Properties predicted by machine learning for possibly hypothetical materials (not calculations)

Task: estimate the ML-DFT-r2SCAN result for trigonal lead aluminum oxide (Pb₄Al₂O₇) (#147).
Answer: mean lattice thermal conductivity with one isotope of each element at 300 K by the Boltzmann equation in r2SCAN 1.63 W/(m K)

Q: What does ML-DFT-r2SCAN give for tetragonal radium gold arsenide (Ra₂AuAs) (#113) (300 K)?
A: The isotopically pure lattice thermal conductivity is 0.86 W/(m K).

Task: estimate the ML-DFT-r2SCAN result for rhombohedral barium strontium zirconium oxide (Ba₈Sr₄Zr₉O₃₀) (#161) (temperature: 300).
Answer: mean lattice thermal conductivity with one isotope of each element at 300 K by the Boltzmann equation in r2SCAN 1.74 W/(m K)

Task: estimate the ML-DFT-r2SCAN result for Li2ZnTiO4 (Pc).
Answer: mean lattice thermal conductivity with one isotope of each element at 300 K by the Boltzmann equation in r2SCAN 11.6 W/(m K)